Surrogate-model predictions

Task: estimate the surrogate HSE06 result for interstitially diffusing Pt in charge state +4 in monoclinic ZrO2.
Answer: activation energy for migration 3.47 eV